A machine-learned model estimated all of the following values to approximate the stated functional; they are not calculations or measurements. Some random noise has been added.

Question: For a vacancy of La next to interstitial Ru in rhombohedral LaAlO3 (R-3c), what is the E$_{b}$ for neutral pair from neutral constituents (isolated defects minus complex) in estimated HSE? Answer: about 7.1 eV.
Estimated segregation energy (best interface site versus semiconductor bulk, negative values favour pile-up) for a single Sn atom replacing Ge where rhodium germanide meets germanium(001) (remark: an idealized interface) (estimated r²SCAN): about -0.33 eV.
For a pair made of a Zr interstitial and a Sc interstitial in anatase TiO2 (I4_1/amd), the pair binding energy (neutral pair from neutral constituents, positive if bound) expected from estimated HSE is about -0.12 eV.
For a system consisting of S on O's site next to Sb on O's site in cubic Sc2O3 (Ia-3), the estimated HSE complex binding energy for neutral defects (positive = bound) is about 0.4 eV.
If you need the binding energy (positive if they attract) (between neutral defects) for a defect pair of a S interstitial and a B monovacancy (Sᵢ–V_{B}) in zinc-blende BAs, estimated HSE gives 4.3 eV.
The estimated r²SCAN+rVV10 number for the relaxed adhesion energy (work per area to split the interface, minimized over which surface keeps the impurity) of copper(111) bonded to nickel germanide (210) with 0.42 ML of Cl in between (remark: this method has passed no lab check, and failed one on pairs that react) is 0.6 J/m2.
Density functional theory with estimated r²SCAN puts the work of separation for nickel monoaluminide (110) on Y-terminated yttrium diboride (0001) with N at 0.56 monolayer coverage between them (remark: not checked against measurements) at 3.7 J/m2.
The estimated HSE value of the pair stabilization energy (energy saved by combining two neutral defects into a neutral complex) for the first-neighbour pair formed by Be substituting for W and Na on the W sublattice in ML tungsten diselenide is about 1.38 eV.
The estimated r²SCAN segregation energy (minimum dopant energy over interface sites minus its energy within the semiconductor) for one Li atom in an interstitial position at the interface of silicon(110) with an overlayer of Ir2Si (Co2Si type) (remark: an idealized interface) is -0.7 eV.
The predicted binding energy of the complex (positive = bound) for neutral pair from neutral constituents for interstitial H next to interstitial Mn in zinc-blende AlAs (F-43m), using estimated HSE, is about 1.8 eV.
Applied to a substitutional vanadium impurity neighboring an interstitial Au atom in diamond-cubic Ge, estimated HSE gives the binding energy E$_{b}$ (neutral defects, energy released on pairing) as 1.8 eV.
The estimated HSE number for the pairing energy (positive means attraction) for neutral pair from neutral constituents of a Ni interstitial defect neighboring Na incorporated on the Si sublattice in zinc blende SiGe (F-43m, cubic, alloy in an ordered configuration) is 1.8 eV.
Turning to a N–O defect pair (NGe–OGe) in zinc-blende SiGe (compositionally ordered alloy), the estimated HSE binding energy (positive if they attract) (between neutral defects) amounts to about 0.62 eV.
The entry for a substitutional Ru impurity at the Si site neighboring a substitutional S impurity at the Ge site in zinc-blende Si0.5Ge0.5 (F-43m, atomically ordered alloy) records the estimated HSE pairing energy (neutral pair from neutral constituents, > 0 is attractive) as 2.01 eV.
